compound & space group & case & theory & migration barrier [eV] \\
\hline
InGa4Al & C2/m & Ga vacancy migration, path: the easiest & ML-r²SCAN on a learned potential's paths & 0.30 \\